Formula & Space group & Method & Cell volume per atom [Å³ per atom] \\
\hline
LaMg4 & Immm & ML-r2SCAN & 26.8 \\